Estimated by a model fitted to DFT

crystal	functional	remark	W_sep [J m⁻²]
P6/mmm NbAu2(11-20) on R-3m BaNiF6(11-20)	ML-predicted r²SCAN+rVV10	this method failed a lab check: work of separation	2.2
I41md NbP(103) on I-42d CuAlSe2(101)	ML-predicted r²SCAN+rVV10	this method failed a lab check: work of separation	1
cadmium cyanamide (11-20) [R-3m]/calcium zirconate (001) [Pnma]	ML-predicted r²SCAN+rVV10	-	1.3
iridium(111) coating on silicon nitride (0001) (β-silicon nitride type)	ML-predicted r²SCAN+rVV10	this method failed its lab check	2.9
P4/nmm BaHfN2(001) on Pm-3m KTaO3(110)	ML-predicted r²SCAN+rVV10	-	0.8
Pm-3m Ti3AlN(110) on P4/mmm Ba2Nb5O9(001)	ML-predicted r²SCAN+rVV10	-	3.2
MnIr(110) [P4/mmm]/ErNiSb(110) [F-43m]	ML-predicted r²SCAN+rVV10	this method failed a lab check: work of separation	3.2
Ta3Al2C(110) [P4132]/nickel ditelluride (0001) [P-3m1]	ML-predicted r²SCAN+rVV10	-	2.1
tantalum(110) coating on titanium disilicide (001) (C49 type)	ML-predicted r²SCAN+rVV10	this method has passed no lab check, and failed one on pairs that react	4.5
potassium(110) coating on C49-type zirconium disilicide (001)	ML-predicted r²SCAN+rVV10	this method has passed no lab check, and failed one on pairs that react	0.9